Rb2VS3 (Cmcm)
functional: ML-r2SCAN+rVV10 and r2SCAN
polaron effective mass m*p (electron): 2.3 m0

Na3Cd2GaPbS6 (I-42m)
functional: ML-r2SCAN+rVV10 and r2SCAN
polaron effective mass m*p (electron): 0.8 m0

SrP (P-62m)
functional: ML-r2SCAN+rVV10 and r2SCAN
polaron effective mass m*p (electron): 0.4 m0

Sr3Ge2P4 (C2/c)
functional: ML-r2SCAN+rVV10 and r2SCAN
polaron effective mass m*p (electron): 0.5 m0

FrThGeBiSe5 (P21)
functional: ML-r2SCAN+rVV10 and r2SCAN
polaron effective mass m*p (electron): 1.0 m0

Na2CdGeSe2S2 (Fmm2)
functional: ML-r2SCAN
polaron effective mass m*p (electron): 0.36 m0

RbIn5I6 (Cm)
functional: ML-r2SCAN+rVV10 and r2SCAN
polaron effective mass m*p (electron): 0.6 m0

Ba6HfIn3Cu3S14 (P21/c)
functional: ML-r2SCAN
polaron effective mass m*p (electron): 1.4 m0

MgTb2Te4 (Pnma)
functional: ML-r2SCAN
polaron effective mass m*p (electron): 0.7 m0

C16H15ClN2OS (P-42m)
functional: ML-r2SCAN
polaron effective mass m*p (electron): 6 m0

La2Be2GeO7 (P-421m)
functional: ML-r2SCAN
polaron effective mass m*p (electron): 1.0 m0

NF3 (P213)
functional: ML-r2SCAN
polaron effective mass m*p (electron): 13 m0

TaMn4Ga2SbO12 (P-42m)
functional: ML-r2SCAN
polaron effective mass m*p (electron): 0.5 m0

Ba2MgMnO4 (Cc)
functional: ML-r2SCAN
polaron effective mass m*p (electron): 1.1 m0

SrAl4S7 (Pmn21)
functional: ML-r2SCAN
polaron effective mass m*p (electron): 1.2 m0

DyTiO3Cl (Cm)
functional: ML-r2SCAN+rVV10 and r2SCAN
polaron effective mass m*p (electron): 14 m0

MgGeAsO5 (P1)
functional: ML-r2SCAN
polaron effective mass m*p (electron): 1.9 m0

Cu3Ga4PS6 (R3)
functional: ML-r2SCAN+rVV10 and r2SCAN
polaron effective mass m*p (electron): 0.19 m0

monoclinic Mg2B2O5
functional: ML-r2SCAN
polaron effective mass m*p (electron): 0.7 m0

Ga2Ag2O2SeS (P4mm)
functional: ML-r2SCAN
polaron effective mass m*p (electron): 0.22 m0

Ba(OH)Cl (Pnma)
functional: ML-r2SCAN
polaron effective mass m*p (electron): 1.0 m0

LaSbO4 (P21/c)
functional: ML-r2SCAN
polaron effective mass m*p (electron): 0.9 m0

CaAl2Bi2Te5Se6 (P4mm)
functional: ML-r2SCAN+rVV10 and r2SCAN
polaron effective mass m*p (electron): 0.30 m0

Zn2BTaN4 (Pmn21)
functional: ML-r2SCAN
polaron effective mass m*p (electron): 1.1 m0